Machine-learning estimates, not calculations

W on Hf's site next to interstitial Na in monoclinic HfO2 (P21/c) was studied in ML-predicted HSE06 hybrid DFT (remark: shallow levels aren't counted), where its transition level above valence band (+2/+1) equals 3.27 eV.
A magnesium dopant on a silicon site neighboring a titanium dopant on a carbon site (Mg_Si–Ti_C) in 4H-SiC was studied in ML-predicted HSE06 hybrid DFT (remark: shallow levels aren't counted), where its transition level above valence band (+2/+1) equals 0.37 eV.